{"formula": "interface between Re(0001) and MoB(112)", "xc": "ML-r2SCAN+rVV10", "remark": "this method failed a lab check", "contact angle [degrees]": 55}
{"formula": "CoCr3In3La9", "sg": "P6_3/mmc, no. 194", "xc": "ML-r²SCAN", "formation energy with spin-orbit coupling [eV/atom]": -0.19}
{"formula": "AlFe4Sc2Si4", "sg": "R-3m, no. 166", "xc": "ML-r²SCAN", "log moment slope with log volume": 1.65}
{"formula": "La6Co16Zn7", "sg": "Fm-3m", "xc": "ML-r²SCAN", "cohesive energy [eV/atom]": 3.80}
{"formula": "Au2C3Zr5", "sg": "R-3m, no. 166", "xc": "ML-r²SCAN", "vibrational free energy (200 K) [meV/atom]": 26.3}
{"formula": "Y2Cu2Zn15", "sg": "R-3m", "xc": "ML-r²SCAN", "interband ε2 (1.5 eV)": 21.1}
{"formula": "IrCuZn2", "sg": "P4/mmm", "xc": "ML-r²SCAN", "states at Fermi level [per eV per atom]": 0.233}
{"formula": "CaCr2O6Sr2", "sg": "I4/mmm, no. 139", "xc": "ML-r2SCAN+U", "isochoric specific heat at 298 K [J/(g K)]": 0.536}
{"formula": "Bi2O7W", "sg": "C2, no. 5", "xc": "ML-r2SCAN+rVV10", "vibrational free energy (1000 K) [meV/atom]": -262}
{"formula": "Ca2La2Fe12Sb3As3", "sg": "R3m", "xc": "ML-r²SCAN", "interband ε2 (0.5 eV)": 44.3}
{"formula": "SrNb2O3(PO4)2", "sg": "R-3c", "xc": "ML-r²SCAN", "Debye temperature of the mean phonon frequency [K]": 858}
{"formula": "YGa7N8", "sg": "Cm", "xc": "ML-r²SCAN", "largest clamped film e31f [C/m²]": 0.87}